Approximate values from a learned model for possibly hypothetical materials

compound	symmetry	functional	optical absorption per unit volume of a small spherical particle in water between 400 and 700 nm [μm²/μm³]
Sc2MgAu4Sn	R-3m	ML-r²SCAN	20